Read every value below as a machine-learned estimate of what the stated method would give, not as a calculation or measurement. Some random noise has been added.

With exchange and correlation described by estimated r2SCAN+rVV10, the relaxed work of adhesion for the CuAu(101)/C49-structured TiSi2(010) interface after the addition of a sheet density of 2.4e14 H atoms per cm² (remark: this method has passed no lab check, and failed one on pairs that react) is about 2.7 J/m^2.
According to estimated DFT-r2SCAN, the relaxed work of separation (cost per unit area of detaching the film, with the impurity on the more favourable face) for Pd(111) on RuO2(110) with 8.9 atoms of O per square nanometre trapped beneath the film (remark: not checked against measurements) equals 1.06 J/m^2.
For a system consisting of a layer of Cr(110) on a substrate of Si2N2O(110) with 0.83 ML of N sandwiched between them (remark: this method failed its lab check), the estimated r2SCAN+rVV10 interfacial work of separation (both surfaces relaxed, impurity retained by the one that binds it more strongly) is 1.4 J/m^2.
Estimated DFT-r2SCAN relaxed work of separation (impurity left on the energetically preferred surface) for the interface between Re(0001) and YVO4(100) containing 4.5e14 atoms/cm² of C (remark: not checked against measurements): 0.9 J/m^2.
Next is the Pd(001)/SrMoO3(110) stack with Al at a coverage of 0.83 ML between the layers (remark: not checked against measurements), where estimated DFT-r2SCAN puts the relaxed work of adhesion at 2.3 J/m^2.
Entry for Ag(111) in contact with Pd2Si(10-11) across an interface containing 0.25 ML of O (remark: this method has passed no lab check, and failed one on pairs that react): estimated r2SCAN+rVV10 interfacial work of separation (both surfaces relaxed, impurity retained by the one that binds it more strongly) = 1.65 J/m^2.
For the work of separation (relaxed separated slabs minus the joined interface, per unit area, with the impurity on its preferred side) of B-terminated NbB2(0001) covered first with 5.2 S atoms per square nanometre and then with Be(0001) (remark: not checked against measurements), estimated DFT-r2SCAN yields 0.0 J/m^2.
In this work, the interfacial work of separation (both surfaces relaxed, impurity retained by the one that binds it more strongly) for Co(0001) on rutile-structured TiO2(101) with 5.3 atoms of O per square nanometre between them (remark: not checked against measurements) at the estimated DFT-r2SCAN level is about 0.9 J/m^2.
In estimated r2SCAN+rVV10, the relaxed interfacial work of separation associated with Au(001) on Al-terminated Nb2AlC(0001) with 7.0 Ti atoms per square nanometre where the two meet (remark: this method has passed no lab check, and failed one on pairs that react) is 3.3 J/m^2.
